# Output of a DFT surrogate for possibly hypothetical materials

| formula | symmetry | system | functional | remark | result |
|---|---|---|---|---|---|
| tetragonal CaNiAl$_{2}$Ga | No. 123 | - | ML-DFT (r2SCAN) | - | estimated band gap 0.00 eV |
| Hf10SnO21 | P-1 | Sn and Hf on each other's sites, charge: 0 | ML-DFT (r2SCAN) | - | energy to exchange two nearby atoms 0.50 eV |
| rhombohedral BGaAs$_{2}$ | No. 160 | Te substitutional on As | ML-hybrid DFT (HSE06) | further charges may be stable | transition level above valence band (+1/0) 1.34 eV |
| CuSn6N4 | P4132 | - | ML-DFT (r2SCAN) | - | estimated band gap 0.00 eV |